A fitted model's guesses for possibly hypothetical materials (not first-principles results):

[ML-RPBE] YbGa4Ge2 (space group #108), (102) surface: NH adsorption energy (RPBE) = -0.04 eV
[ML-RPBE] ScNb5C6 (space group #123), (113) surface: OH adsorption energy (RPBE) = -0.32 eV
[ML-DFT-r2SCAN] Zn3Co4N5 (space group #119), (100) surface: NH3 adsorption energy using the regularized-restored SCAN (r²SCAN) functional = -1.00 eV
[ML-DFT-r2SCAN] Lu2O3 (space group Ia-3), (111) surface: CO adsorption energy using the regularized-restored SCAN (r²SCAN) functional = -0.64 eV
[ML-RPBE] Mg2CrO4 (space group Fd-3m), (311) surface: H2O adsorption energy (RPBE) = -1.04 eV
[ML-RPBE] Tm3Pu9In4C2 (space group #164), (01-13) surface: RPBE-calculated hydrogen adsorption energy ΔE_H* = -0.79 eV
[an ML model of the study of adsorption in HSE06+D4 (starting from r2SCAN's structures)] La3Sn2Ge (space group #14), (100) surface: E_ads(O) from HSE06+D4 = -1.89 eV
[an ML model of the study of adsorption in HSE06+D4 (starting from r2SCAN's structures)] HRhP (space group #62), (210) surface: E_ads(F) from HSE06+D4 = -0.56 eV
[an ML model of the study of adsorption in HSE06 (starting from r2SCAN's structures)] ordered LiSrSb0.75As0.25 (space group #26), (120) surface: DFT-HSE06 adsorption energy of atomic hydrogen = 0.17 eV
[an ML model of the study of adsorption in HSE06+D4 (starting from r2SCAN+rVV10's structures)] Ag2MoS4 (space group #121), (102) surface: E_ads(H) from HSE06+D4 = 0.11 eV
[ML-RPBE] Sc8FePt5Pb (space group P4/nmm), (001) surface: RPBE-calculated oxygen adsorption energy ΔE_O* = -1.47 eV
[ML-RPBE] Ho3InSnN2 (space group #221), (211) surface: RPBE-calculated hydrogen adsorption energy ΔE_H* = -0.60 eV